Estimated by a model fitted to DFT

Calculations on In migration by the vacancy mechanism in SiC (P63mc) (4H, on C's site, paired with a vacancy of C, charge +1) with ML-DFT (r2SCAN) yield a migration barrier of 5.74 eV. Calculations on Mn migration by the vacancy mechanism in ZrO2 (P42/nmc) (tetragonal, on Zr's site, paired with a vacancy of Zr, charge -3) with ML-estimated DFT (r2SCAN) yield a migration barrier of 3.13 eV. With ML-DFT (r2SCAN), we obtain for Iᵢ migration in InP (q = +3) a migration barrier of 1.56 eV. With estimated hybrid DFT (HSE06), we obtain for Asᵢ migration in corundum Al₂O₃ (q = 0) a migration barrier of 1.57 eV. With surrogate DFT (r2SCAN), we obtain for Sᵢ migration in rutile GeO₂ (q = 0) a migration barrier of 0.86 eV. Calculations on Feᵢ migration in ZnTe (q = +2) with ML-hybrid DFT (HSE06) yield a migration barrier of 0.69 eV. Calculations on vacancy-mediated P diffusion on the O sublattice in hexagonal La₂O₃ (q = +1) with ML-DFT (r2SCAN) yield a migration barrier of 1.48 eV. Calculations on Scᵢ migration in Si (q = +1) with estimated DFT (r2SCAN) yield a migration barrier of 1.66 eV.